Surrogate-model predictions

## cubic YZn(110)/tetragonal SrCu₂O₂(100) interface
ML-estimated r2SCAN+rVV10 results
remark: this method failed a lab check: work of separation
separation work: 2 J/m^2

## Co2Si-type Ni₂Ge(101)/monoclinic SrAl₄O₇(100) interface
ML-estimated r2SCAN+rVV10 results
remark: this method failed a lab check: work of separation
separation work: 0.7 J/m^2

## TiSi₂(001) (Cmcm)/cubic V₃Sb(100) interface
ML-estimated r2SCAN+rVV10 results
separation work: 3.2 J/m^2

## cubic YH₂(111)/orthorhombic Cu₃Ge(001) interface
ML-estimated r2SCAN+rVV10 results
separation work: 1.8 J/m^2

## cubic ZrIr₃(100)/orthorhombic Ir₂Si(010) interface
ML-estimated r2SCAN+rVV10 results
separation work: 4.9 J/m^2

## monoclinic NbSb₂(001)/cubic LaAlO₃(110) interface
ML-estimated r2SCAN+rVV10 results
remark: this method failed a lab check: work of separation
separation work: 2 J/m^2

## Immm K2PtS2(011) on P21/c Ca3WO6(001)
ML-estimated r2SCAN+rVV10 results
separation work: 0.6 J/m^2

## Pm-3m VIr3(110) on R-3 BiI3(01-12)
ML-estimated r2SCAN+rVV10 results
remark: this method failed a lab check: work of separation
separation work: 2 J/m^2